Surrogate-model predictions

We ran surrogate HSE06 hybrid DFT on a native oxygen interstitial neighboring substitutional manganese on the gallium site (O_{i}–Mn_{Ga}) in InGaZnO4 (No. 10) (ordered arrangement of the alloy atoms) and found that its pair binding energy (positive means attraction) for (Mn_{Ga}–O_{i}) (q = -2) formed from Mn_{Ga} (q = 0) + O_{i} (q = -2) is 0.39 eV.
When substitutional oxygen on the silicon site neighboring substitutional germanium on the carbon site (O_{Si}–Ge_{C}) in 3C-SiC (No. 216) is calculated with estimated HSE06 hybrid DFT (remark: shallow levels aren't counted), the ε(+2/+1) − E_v is 0.71 eV.
When Ge migration by the interstitial mechanism in BeO (P63mc) (wurtzite, charge -2) is calculated with ML-r2SCAN meta-GGA, the migration barrier is 1.65 eV.
When Fe on Ga's site next to P on Ga's site in wurtzite GaN (P63mc) is calculated with ML-HSE06 hybrid DFT, the pair binding energy (positive means attraction) for Fermi energy at the valence band edge is 0.06 eV.
When Be on Mo's site next to interstitial N in 2H-MoS2 (P63/mmc) is calculated with ML-HSE06 hybrid DFT (remark: shallow levels aren't counted), the ε(+1/0) − E_v is 0.08 eV.
When substitutional silicon on the tungsten site neighboring substitutional chlorine on the sulfur site (Si_{W}–Cl_{S}) in 2H-WS2 (No. 194) is calculated with estimated HSE06 hybrid DFT (remark: shallow levels aren't counted), the ε(0/-1) − E_v is 0.15 eV.
We ran surrogate HSE06 hybrid DFT on substitutional lithium on the gallium site neighboring substitutional arsenic on the gallium site (Li_{Ga}–As_{Ga}) in beta-Ga2O3 (remark: shallow levels aren't counted) and found that its E_c − ε(+2/+1) is 3.45 eV.
When an oxygen interstitial defect neighboring a sodium interstitial defect (O_{i}–Na_{i}) in Si is calculated with ML-HSE06 hybrid DFT, the pair binding energy (positive means attraction) for Fermi energy at the conduction band edge is 0.35 eV.
When a chromium interstitial defect neighboring substitutional sodium on the zinc site (Cr_{i}–Na_{Zn}) in ZnTe is calculated with estimated HSE06 hybrid DFT, the pair binding energy (positive means attraction) for (Na_{Zn}–Cr_{i}) (q = -1) formed from Na_{Zn} (q = -1) + Cr_{i} (q = 0) is 0.16 eV.
When Ti migration by the interstitial mechanism in Si3N4 (P63/m) (β-phase, charge 0) is calculated with ML-HSE06 hybrid DFT, the migration barrier is 0.63 eV.
When a vanadium interstitial defect neighboring substitutional niobium on the zirconium site in m-ZrO2 is calculated with estimated HSE06 hybrid DFT, the pair binding energy (positive means attraction) for (Nb_{Zr}–vanadium_{i}) (q = +1) formed from Nb_{Zr} (q = 0) + vanadium_{i} (q = +1) is 0.47 eV.
When a nickel interstitial defect neighboring substitutional molybdenum on the indium site (Ni_{i}–Mo_{In}) in InP is calculated with ML-HSE06 hybrid DFT (remark: shallow levels aren't counted), the E_c − ε(+3/+2) is 1.19 eV.
When N on O's site next to interstitial Cu in α-quartz GeO2 (P3121) is calculated with estimated HSE06 hybrid DFT, the pair binding energy (positive means attraction) for neutral defects is 3.25 eV.
We ran ML-estimated HSE06 hybrid DFT on a fluorine interstitial defect neighboring a substitutional beryllium atom (F_{i}–Be_{C}) in diamond (C) (remark: shallow levels aren't counted) and found that its ε(0/-1) − E_v is 0.93 eV.
We ran ML-HSE06 hybrid DFT on substitutional lutetium on the indium site neighboring substitutional cadmium on the indium site (Lu_{In}–Cd_{In}) in bixbyite In2O3 and found that its pair binding energy (positive means attraction) for (Cd_{In}–Lu_{In}) (q = -1) formed from Cd_{In} (q = -1) + Lu_{In} (q = 0) is 0.05 eV.
We ran estimated HSE06 hybrid DFT on Mo on Ga's site next to Si on In's site in CuAu-I ordered InGaAs2 (P-4m2) (an ordered alloy) (remark: shallow levels aren't counted) and found that its ε(+2/+1) − E_v is 0.23 eV.